Estimated by a model fitted to DFT

{"compound": "SrS2(100)/CaZn2As2(10-11)", "method": "estimated r2SCAN+rVV10", "work of separation [J/m²]": 0.66}
{"compound": "Ti5Si3(10-10)/CsN3(112)", "method": "estimated r2SCAN+rVV10", "remark": "this method failed a lab check: work of separation", "work of separation [J/m²]": 1.3}
{"compound": "GaSb(100)/LuNiSb(100)", "method": "estimated r2SCAN+rVV10", "work of separation [J/m²]": 2.21}
{"compound": "PdAs2(100)/Cu2ZnGeTe4(001)", "method": "estimated r2SCAN+rVV10", "remark": "this method failed a lab check: work of separation", "work of separation [J/m²]": 1.06}
{"compound": "LaSn3(100)/RhSi(110)", "method": "estimated r2SCAN+rVV10", "work of separation [J/m²]": 2.09}
{"compound": "B13C2(01-12)/SrTl(111)", "method": "estimated r2SCAN+rVV10", "work of separation [J/m²]": 2.36}
{"compound": "Im-3m W(110) on Immm LiC(011)", "method": "estimated r2SCAN+rVV10", "remark": "this method failed a lab check: work of separation", "work of separation [J/m²]": 1.97}
{"compound": "TaN(10-11) [P-62m]/GdScO3(100)", "method": "estimated r2SCAN+rVV10", "remark": "this method failed a lab check: work of separation", "work of separation [J/m²]": 2.45}
{"compound": "PdSi(101)/Cu3Al(001)", "method": "estimated r2SCAN+rVV10", "work of separation [J/m²]": 2.9}
{"compound": "Zr(10-10)/Ta4AlC3(0001)", "method": "estimated r2SCAN+rVV10", "work of separation [J/m²]": 4.29}
{"compound": "Pmmn RuB2(110) on Pm-3m TmMg(100)", "method": "estimated r2SCAN+rVV10", "work of separation [J/m²]": 3.64}
{"compound": "P-3m1 Ni2In3(01-11) on Fm-3m HgF2(110)", "method": "estimated r2SCAN+rVV10", "remark": "this method failed a lab check: work of separation", "work of separation [J/m²]": 2.01}
{"compound": "F-43m BP(100) on F-43m CdTe(100)", "method": "estimated r2SCAN+rVV10", "work of separation [J/m²]": 1.58}
{"compound": "Pt(111)/NiSi(210)", "method": "estimated r2SCAN+rVV10", "remark": "this method has passed no lab check, and failed one on pairs that react", "work of separation [J/m²]": 3.96}
{"compound": "BaI2(001)/ZnSiO3(100)", "method": "estimated r2SCAN+rVV10", "work of separation [J/m²]": 1.07}
{"compound": "Fm-3m Ag(110) on R32 Ni3S2(21-31)", "method": "estimated r2SCAN+rVV10", "work of separation [J/m²]": 1.25}
{"compound": "InSe(0001) [P63/mmc]/trigonal La2O3(01-11)", "method": "estimated r2SCAN+rVV10", "work of separation [J/m²]": 0.38}
{"compound": "CuPd(110) on W2C(101) (ζ-Fe2N structure)", "method": "estimated r2SCAN+rVV10", "remark": "this method has passed no lab check, and failed one on pairs that react", "work of separation [J/m²]": 3.73}
{"compound": "NiMnSb(100)/Cr3C2(101)", "method": "estimated r2SCAN+rVV10", "work of separation [J/m²]": 3.63}
{"compound": "Co(0001)/Al-ended Ti3AlC2(0001)", "method": "estimated r2SCAN+rVV10", "remark": "this method has passed no lab check, and failed one on pairs that react", "work of separation [J/m²]": 3.82}
{"compound": "Pd5B2(100)/Y3Ge4(001)", "method": "estimated r2SCAN+rVV10", "work of separation [J/m²]": 3.14}
{"compound": "CdBr2(0001)/FeAs2(001)", "method": "estimated r2SCAN+rVV10", "work of separation [J/m²]": 0.36}
{"compound": "TaB(111)/TaNi2(001)", "method": "estimated r2SCAN+rVV10", "work of separation [J/m²]": 4.8}
{"compound": "TaAs2(10-1)/Ir(110)", "method": "estimated r2SCAN+rVV10", "work of separation [J/m²]": 3.42}